Surrogate-model predictions

## C2/m Al2O3(100) on Fm-3m KCl(100)
ML-estimated r2SCAN+rVV10 results
work per unit area to separate the interface into two free surfaces: 0.29 J m⁻²

## Pm-3m BaMoO3(100) on Fm-3m CaSe(100)
ML-estimated r2SCAN+rVV10 results
remark: this method failed a lab check: work of separation
work per unit area to separate the interface into two free surfaces: 1.73 J m⁻²

## Na(110) on VSi2(0001) (C40 structure)
ML-estimated r2SCAN+rVV10 results
remark: this method has passed no lab check, and failed one on pairs that react
reversible work per unit area to separate the interface into two free surfaces: 1.07 J m⁻²

## Pa-3 MgTe2(100) grown on Pnma BaBr2(100)
ML-estimated r2SCAN+rVV10 results
work per unit area to separate the interface into two free surfaces: 0.53 J m⁻²

## I4/mmm TiGa3(001) grown on P4/mmm MnIr(112)
ML-estimated r2SCAN+rVV10 results
work per unit area to separate the interface into two free surfaces: 3.99 J m⁻²

## P4/mmm PdHg(111) on F-43m TaRuSb(110)
ML-estimated r2SCAN+rVV10 results
remark: this method failed a lab check: work of separation
work per unit area to separate the interface into two free surfaces: 2.67 J m⁻²

## Fd-3m YNi2(111) on P63/mmc Ti2AlN(0001)
ML-estimated r2SCAN+rVV10 results
work per unit area to separate the interface into two free surfaces: 3.57 J m⁻²

## P4132 Mo3Al2C(100) on Pm-3m AuZn(100)
ML-estimated r2SCAN+rVV10 results
work per unit area to separate the interface into two free surfaces: 3.32 J m⁻²

## Pm-3n Nb3Au(110) grown on P4mm PbTiO3(100)
ML-estimated r2SCAN+rVV10 results
remark: this method failed a lab check: work of separation
work per unit area to separate the interface into two free surfaces: 2.72 J m⁻²

## Fm-3m Rh2P(100) grown on Fm-3m VN(100)
ML-estimated r2SCAN+rVV10 results
work per unit area to separate the interface into two free surfaces: 3.01 J m⁻²

## F-43m TiNiSn(100) on Fd-3m CoAl2O4(100)
ML-estimated r2SCAN+rVV10 results
work per unit area to separate the interface into two free surfaces: 2.79 J m⁻²

## Pnma PdGe(111) grown on Pmmn Cu3Sn(001)
ML-estimated r2SCAN+rVV10 results
work per unit area to separate the interface into two free surfaces: 2.11 J m⁻²

## Pm-3m TiRu(100) on I4/mmm Sr4As2O(001)
ML-estimated r2SCAN+rVV10 results
remark: this method failed a lab check: work of separation
work per unit area to separate the interface into two free surfaces: 1.72 J m⁻²

## Fd-3m Ge(100) on Fdd2 Ba3P4(110)
ML-estimated r2SCAN+rVV10 results
work per unit area to separate the interface into two free surfaces: 1.25 J m⁻²

## P-6m2 WC(10-10) grown on R-3m RbSmSe2(10-11)
ML-estimated r2SCAN+rVV10 results
remark: this method failed a lab check: work of separation
work per unit area to separate the interface into two free surfaces: 0.59 J m⁻²

## P6_322 Ni3N(11-21) grown on I4/mmm TaNi2(001)
ML-estimated r2SCAN+rVV10 results
work per unit area to separate the interface into two free surfaces: 4.19 J m⁻²

## P4_132 Ta3Al2C(110) grown on R-3m BaGeF6(01-12)
ML-estimated r2SCAN+rVV10 results
remark: this method failed a lab check: work of separation
work per unit area to separate the interface into two free surfaces: 1.28 J m⁻²

## Ce(001) on B-ended Mo2B(001) (CuAl2 structure)
ML-estimated r2SCAN+rVV10 results
remark: this method has passed no lab check, and failed one on pairs that react
reversible work per unit area to separate the interface into two free surfaces: 3.64 J m⁻²

## I4/mcm Mo5Si3(110) grown on Fm-3m Ag(110)
ML-estimated r2SCAN+rVV10 results
work per unit area to separate the interface into two free surfaces: 2.43 J m⁻²

## Cmcm TaB(010) on Cmcm ScGe2(021)
ML-estimated r2SCAN+rVV10 results
work per unit area to separate the interface into two free surfaces: 4.08 J m⁻²

## P-4m2 InGaSb2(100) [zincblende (110)] grown on P6_3/mmc CaIn2P2(0001)
ML-estimated r2SCAN+rVV10 results
work per unit area to separate the interface into two free surfaces: 1.3 J m⁻²

## Fm-3m Al(111) grown on P-62m Pd2Ge(11-21)
ML-estimated r2SCAN+rVV10 results
work per unit area to separate the interface into two free surfaces: 2.64 J m⁻²

## C2221 Y3TaO7(010) on I41/a SrWO4(001)
ML-estimated r2SCAN+rVV10 results
work per unit area to separate the interface into two free surfaces: 1.29 J m⁻²

## I4/mcm Ir3Si(001) grown on P4/nmm ZrS(001)
ML-estimated r2SCAN+rVV10 results
work per unit area to separate the interface into two free surfaces: 3.57 J m⁻²

## Pm-3m Sc3InN(100) grown on P4_2/mnm MoO2(001)
ML-estimated r2SCAN+rVV10 results
work per unit area to separate the interface into two free surfaces: 3.06 J m⁻²

## R-3m NaYS2(10-14) grown on Pm-3m ScF3(100)
ML-estimated r2SCAN+rVV10 results
work per unit area to separate the interface into two free surfaces: 0.87 J m⁻²

## Imma MgB7(010) on Pnma LaScO3(100)
ML-estimated r2SCAN+rVV10 results
work per unit area to separate the interface into two free surfaces: 1.99 J m⁻²

## P6_3/mmc Hf(10-10) grown on Fm-3m Ar(111)
ML-estimated r2SCAN+rVV10 results
remark: this method failed a lab check: work of separation
work per unit area to separate the interface into two free surfaces: 0.19 J m⁻²

## Cmcm NbB(010) grown on P4/mmm CuAu(001)
ML-estimated r2SCAN+rVV10 results
work per unit area to separate the interface into two free surfaces: 4.28 J m⁻²

## P4/nmm AgLaOS(102) grown on F-43m InP(100)
ML-estimated r2SCAN+rVV10 results
work per unit area to separate the interface into two free surfaces: 1.17 J m⁻²

## Pb(001) on a TiC(001) substrate
ML-estimated r2SCAN+rVV10 results
remark: this method has passed no lab check, and failed one on pairs that react
reversible work per unit area to separate the interface into two free surfaces: 1.03 J m⁻²

## P2_1/c Pd7Se2(001) grown on P6_3mc GaN(11-20)
ML-estimated r2SCAN+rVV10 results
remark: this method failed a lab check: work of separation
work per unit area to separate the interface into two free surfaces: 1.8 J m⁻²